Estimates, from a fitted model

For each compound: ML-estimated melting point T_m [K]; ML-estimated enthalpy of formation [eV per atom]
RuS, 1666 -0.44
YbHf2 (No. 194), 1760 -0.08
HfIr, 3069 -0.98
FeInCu, 1000 0.04
IrMg2, 1402 -0.36
EuAg2H4, 752 -0.20
Ca0.79Sr0.21F2, 1535 -4.23
Fe0.475Ti0.475Te, 1303 -0.57
Sc2Pb, 1889 -0.59
Na3AlH6N4, 706 -0.53
Rb3EuCl6, 979 -2.35
K3MgBr5, 870 -2.00
Rb2LiCoF6, 945 -2.79
Cs2Sn2(ICl)3, 681 -1.32
RbSm2P3O11, 1501 -3.11
CuGa3Sb2Se2, 1080 -0.38